Crystal, Space group, Functional, Result
C₂₄H₃₀Cd₄O₁₄, No. 2, ML-r2SCAN+rVV10, tensile modulus 24.2 GPa
AlGeNaO₄, No. 82, ML-DFT-r2SCAN, unsigned hydrostatic piezo coefficient dh 0.00 pC/N
Cr₅Ga₄, No. 12, ML-DFT-r2SCAN, universal elastic anisotropy index 0.77
MgPt2Zn, I4/mmm, ML-DFT-r2SCAN, Pugh's ratio B/G 2.40